These calculated values have been blurred a little, so none is exact

approximate r2SCAN predicts that migration of the Al(Sc)–V(Sc) pair in bixbyite scandium sesquioxide [Ia-3, No. 206] (3- charge state) has a three-dimensional migration energy of 1.73 eV.
approximate r2SCAN gives diffusion of interstitial Mo in wurtzite beryllium monoxide [P6_3mc, No. 186] (2+ charge state, unpaired electrons: 2) an E_mig within the (0 0 1) plane of 1.4 eV.
approximate HSE06 predicts that diffusion of interstitial Au in ordered zinc blende InGaAs2 [P-4m2, No. 115] (1+ charge state) has an E_mig within the (0 0 1) plane of 0.44 eV.
approximate r2SCAN gives As migration by the interstitial mechanism in CaF2 [Fm-3m] (fluorite-type, charge +3) (remark: 3 of the search's elastic bands or relaxations gave no result, which could hide a lower path; r2SCAN's barrier changed by -0.37 eV from the smaller supercell to the larger, so it may not be converged in the cell's size; The lowest form's or the saddle's largest moves, in the smaller cell and then in HSE06, add up to over 0.8 Å, so HSE06's value is less sure) a three-dimensional migration energy of 2.42 eV.
approximate r2SCAN predicts that migration of the Al(Ti)–V(Ti) pair in anatase titanium(IV) oxide [I4_1/amd, No. 141] (5- charge state) (remark: The guest and the vacancy have formal charges of one sign, so they may repel, and be kept together only by the definition) has an E_mig within the (1 0 -1) plane of 2.35 eV.
approximate r2SCAN predicts that migration of the Be(Cd)–V(Cd) pair in cadmium(II) telluride (2- charge state) (remark: The lowest form's or the saddle's largest moves, in the smaller cell and then in HSE06, add up to over 0.8 Å, so HSE06's value is less sure) has a three-dimensional migration energy of 1.44 eV.
approximate HSE06 predicts that O migration by the vacancy mechanism in C [Fd-3m] (diamond-cubic, on C's site, paired with a vacancy of C, charge -1, unpaired electrons: 3) (remark: The lowest form's or the saddle's largest moves, in the smaller cell and then in HSE06, add up to over 0.8 Å, so HSE06's value is less sure; If the spin changes on the way, to 1 unpaired electrons, the barrier in r2SCAN could be as low as 4.81 eV; If the spin changes on the way, to 1 unpaired electrons, the barrier in HSE06 could be as low as 5.16 eV) has a three-dimensional migration energy of 5.59 eV.
approximate r2SCAN gives migration of the In(La)–V(La) pair in hexagonal lanthanum sesquioxide [P-3m1, No. 164] (3- charge state) an E_mig within the (0 0 1) plane of 1.56 eV.
approximate r2SCAN gives Se migration by the vacancy mechanism in BAs [F-43m] (zinc-blende, on As's site, paired with a vacancy of As, charge 0) (remark: In r2SCAN the search met a form with two or more host atoms on other elements' sites, 4.9 eV under the path's top; The r2SCAN search in 64 sites also met a path whose top is at only about 6.1 eV; The program warned of unstable_filling at the lowest form or on the highest hop, so an electronic state may not be the lowest; At the highest saddle the closed shell isn't the lowest electronic state) a three-dimensional migration energy of 6.71 eV.
approximate HSE06 gives diffusion of interstitial Cu in α-quartz germanium(IV) oxide [P3_121, No. 152] (2+ charge state, unpaired electrons: 1) an Em along [0 0 1] of 0.33 eV.
approximate r2SCAN predicts that F migration by the vacancy mechanism in LiTaO3 [R3c] (rhombohedral, on O's site, paired with a vacancy of O, charge +3) (remark: The guest and the vacancy have formal charges of one sign, so they may repel, and be kept together only by the definition) has a three-dimensional migration energy of 1.38 eV.
approximate r2SCAN predicts that N migration by the vacancy mechanism in HfSiO4 [I41/amd] (zircon-type, on O's site, paired with a vacancy of O, charge +1) (remark: In r2SCAN a form with the empty site further from the guest, or the host further rearranged, lies up to 0.4 eV below the lowest compact form) has an Em along [1 0 0] of 2 eV.
approximate r2SCAN gives diffusion of interstitial Ru in zircon-type ZrSiO4 [I4_1/amd, No. 141] (1+ charge state, unpaired electrons: 1) (remark: If the spin changes on the way, to 3 unpaired electrons, the barrier in r2SCAN could be as low as 1.00 eV; If the spin changes on the way, to 3 unpaired electrons, the barrier in HSE06 could be as low as 1.02 eV) a migration energy barrier E_mig (for transport at least along [0 0 1]) of 1.23 eV.
approximate HSE06 gives migration of the Mg(Al)–V(Al) pair in θ-aluminum(III) oxide [C2/m, No. 12] (4- charge state) an Em along [0 1 0] of 2.14 eV.
approximate r2SCAN predicts that migration of the Si(Zn)–V(Zn) pair in zinc monoselenide (neutral charge state) has a three-dimensional migration energy of 1.88 eV.
approximate r2SCAN predicts that N migration by the interstitial mechanism in Y3Al5O12 [Ia-3d] (garnet, charge -1) has an Em along [1 1 -1] of 1.04 eV.